# ML estimates for materials that may not exist (not calculations)

Crystal & Symmetry & Theory & Result \\
\hline
Cs3ZrF7 (cesium zirconium fluoride) & Cm, No. 8 & ML-r²SCAN shifted to the HSE06 gap & onset of direct absorption at 1 per μm 8.27 eV \\
MgNiZrO4 (magnesium nickel zirconium oxide) & Pnma, No. 62 & ML-r²SCAN+U shifted to the HSE06 gap & efficiency of an ideal solar cell 0.5 μm thick by direct absorption 0.1 % \\
LaGdAl3Ge2Rh3 & Imma, No. 74 & ML-DFT-r2SCAN & states at Fermi level with spin-orbit coupling 0.387 per eV per atom \\
NASICON-type TlTi2(PO4)3 & - & ML-r²SCAN shifted to the HSE06 gap & refractive index at 589 nm (along c) 2.00 \\